Properties predicted by machine learning for known or invented materials

With ML-HSE06, we obtain for amorphous Ga<sub>19</sub>Ge<sub>17</sub>S<sub>64</sub> (remark: a learned potential made the glass) a predicted energy gap excluding band tails of 2.9 eV.
With ML-r2SCAN+rVV10, we obtain for 1L-ZrNCl in contact with NbSe<sub>2</sub> an unrelaxed work of separation W<sub>sep</sub> of 0.2 J/m^2.
Calculations on Cs2PaTaO6 (space group Fm-3m, cubic) with ML-HSE06 yield a predicted energy gap of 4.6 eV.
With ML-r2SCAN and HSE06, we obtain for NaMgScMoO<sub>6</sub> (space group P2<sub>1</sub>) an ε<sub>s</sub> of 20.
With ML-RPBE, we obtain for a (10-11)-oriented surface of ScB<sub>3</sub>S<sub>6</sub> (space group P6<sub>3</sub>/m) a H adsorption energy (RPBE) of 0.5 eV.
With ML-HSE06 on a learned potential's paths, we obtain for Cd vacancy migration in CdTa<sub>2</sub>O<sub>6</sub> (space group C222<sub>1</sub>) (ion charge: 2, path: the easiest) a migration barrier of 2.0 eV.
Calculations on ordered Mg<sub>7.5</sub>Hg<sub>3.5</sub>Sn<sub>2</sub>Te<sub>7</sub>Se<sub>6</sub> (space group Cmc2<sub>1</sub>) with ML-r²SCAN (remark: without LO-TO splitting) yield a highest optical phonon frequency at Γ of 299 1/cm.
Calculations on a (130)-oriented surface of Ti<sub>3</sub>BO (space group Cmcm) with ML-LDA yield a work function φ of 4.1 eV.
Calculations on PtCrO<sub>5</sub> (space group P2<sub>1</sub>) with ML-r2SCAN+rVV10 yield a predicted energy gap of 0.4 eV.
With ML-r²SCAN, we obtain for Ti<sub>3</sub>As<sub>3</sub>Te (space group Pmmn) a heat of formation of -0.9 eV/atom.
With ML-r²SCAN, we obtain for MgLa on CdZnTe2(001) an interfacial energy γ of -1.9 J/m^2.
Calculations on V3Si on diamond(111) with ML-r²SCAN yield an interfacial energy γ of 3.1 J/m^2.
With ML-r2SCAN+rVV10 with HSE06 band edges, we obtain for Cd on the Te site in Al<sub>13</sub>Zn<sub>6</sub>Cd<sub>2</sub>In<sub>3</sub>Te<sub>8</sub>S<sub>21</sub> (space group P2<sub>1</sub>) (remark: further charges may be stable) a charge-state transition level (0/-) referenced to the VBM of 1.7 eV.
With ML-r2SCAN+rVV10, we obtain for amorphous Ti32Pb28Sn22Bi18 oxide (remark: a learned potential made the glass) a density of 6.8 g/cm3.
With ML-r²SCAN, we obtain for amorphous Si<sub>0.44</sub>La<sub>0.35</sub>Sc<sub>0.21</sub>O<sub>x</sub>N<sub>y</sub> (N/(N+O) = 0.31) (remark: a learned potential made the glass) an energy of formation (E<sub>form</sub>) of -2.8 eV/atom.
With ML-r²SCAN, we obtain for TiNbPd (space group P4/nmm) a heat of formation of -0.4 eV/atom.
With ML-r2SCAN+rVV10, we obtain for amorphous As<sub>53</sub>Ge<sub>23</sub>Se<sub>24</sub> (remark: a learned potential made the glass) a density of 4.7 g/cm3.
Calculations on a (010)-oriented surface of Cs<sub>3</sub>Li<sub>3</sub>PaCu<sub>4</sub>Cl<sub>14</sub> (space group Pna2<sub>1</sub>) (from the bulk band edges) with ML-r2SCAN+rVV10 yield a valence band maximum below the vacuum level of 4.3 eV.
Calculations on the interface between ScIn<sub>3</sub> and c-BN(001) with ML-r2SCAN with HSE06 band edges (remark: this method failed a lab check) yield a Schottky barrier height for electrons of 3.0 eV.
Calculations on a (10-11)-oriented surface of GaSb (space group P6<sub>3</sub>/mmc) with an ML model of the study of adsorption in HSE06 (starting from r2SCAN+rVV10's structures) yield a S adsorption energy (HSE06) of -0.2 eV.
With ML-r²SCAN, we obtain for NbRuAs (space group F-43m) an electron effective mass of 0.3 m_0.
With ML-r2SCAN with HSE06 band edges, we obtain for S on F's site in BaF2 (space group Pnma) (in the growth that favours it most) (remark: further charges may be stable) a defect formation enthalpy with the Fermi energy at midgap of 2.1 eV.
Calculations on an InAsP (P content 87.5%)/In<sub>0.4375</sub>Al<sub>0.125</sub>Ga<sub>0.4375</sub>As heterostructure, strained to GaAs (001) with ML-HSE06+SOC (remark: this method failed a lab check) yield an E<sub>c</sub>(In<sub>0.4375</sub>Al<sub>0.125</sub>Ga<sub>0.4375</sub>As) - E<sub>c</sub>(InAs<sub>0.125</sub>P<sub>0.875</sub>) of 0.0 eV.
With ML-r²SCAN, we obtain for NH (space group P-3m1) a compression modulus of 21 GPa.